Machine-learning estimates, not calculations

surrogate HSE gives a vacant Si site paired with a Ca dopant on a Si site in β-Si3N4 a binding energy (positive if they attract) (Ca_Si(-1) + v_Si(-1) → Ca_Si–v_Si(-2)) of 1.94 eV.